Estimates for ideal, clean interfaces

{"formula": "film of hexagonal C (0001) on β-W (110)", "xc": "ML-r2SCAN+rVV10", "interfacial work of separation [J m⁻²]": 1.1}
{"formula": "film of BaSb₂O₆ (101̄2) on Cu₂ZnGeS₄ (001)", "xc": "ML-r2SCAN+rVV10", "interfacial work of separation [J m⁻²]": 0.87}
{"formula": "Ir (001)/TaN-terminated Ta₂N (101̄1) (ε-Fe2N type)", "xc": "ML-r2SCAN+rVV10", "remark": "this method has passed no lab check, and failed one on pairs that react", "interfacial work of separation [J m⁻²]": 4.33}
{"formula": "Pm-3m MgAg(110) on P63/mmc Ti2GaC(10-10)", "xc": "ML-r2SCAN+rVV10", "interfacial work of separation [J m⁻²]": 1.48}
{"formula": "Al3Sc(111) on LaInO3(100) (orthorhombic perovskite structure)", "xc": "ML-r2SCAN+rVV10", "remark": "this method failed a lab check: a work of adhesion's change between two substrates", "interfacial work of separation [J m⁻²]": 2.03}
{"formula": "F-43m ScNiSb(110) on P4/nmm ThOTe(001)", "xc": "ML-r2SCAN+rVV10", "interfacial work of separation [J m⁻²]": 0.92}
{"formula": "film of CoSi₂ (110) on TaIr₃ (110)", "xc": "ML-r2SCAN+rVV10", "interfacial work of separation [J m⁻²]": 5.13}
{"formula": "film of Cu (110) on Nb₃Al₂C (110)", "xc": "ML-r2SCAN+rVV10", "interfacial work of separation [J m⁻²]": 3.51}
{"formula": "film of TaRu (101) on TiB (101)", "xc": "ML-r2SCAN+rVV10", "interfacial work of separation [J m⁻²]": 4.77}
{"formula": "Im-3m Nb(110) on P4/mmm FePt(100)", "xc": "ML-r2SCAN+rVV10", "interfacial work of separation [J m⁻²]": 5.25}
{"formula": "film of PtSn₂ (111) on RbDyS₂ (0001)", "xc": "ML-r2SCAN+rVV10", "remark": "this method failed a lab check: work of separation", "interfacial work of separation [J m⁻²]": 0.34}
{"formula": "Pd (001)/Sr-terminated SrMoO₃ (001) (cubic perovskite type)", "xc": "ML-r2SCAN+rVV10", "remark": "this method has passed no lab check, and failed one on pairs that react", "interfacial work of separation [J m⁻²]": 1.72}
{"formula": "Na (110)/SiO₂ (110) (rutile structure)", "xc": "ML-r2SCAN+rVV10", "remark": "this method failed a lab check: a work of adhesion's change between two substrates", "interfacial work of separation [J m⁻²]": 0.97}
{"formula": "film of Cu (110) on Nb₅Se₄ (100)", "xc": "ML-r2SCAN+rVV10", "interfacial work of separation [J m⁻²]": 0.97}
{"formula": "film of PtCoO₂ (0001) on SrMg₂Bi₂ (0001)", "xc": "ML-r2SCAN+rVV10", "remark": "this method failed a lab check: work of separation", "interfacial work of separation [J m⁻²]": 3.07}
{"formula": "Pm-3m LuPd(100) on Fm-3m HfB12(100)", "xc": "ML-r2SCAN+rVV10", "interfacial work of separation [J m⁻²]": 4.31}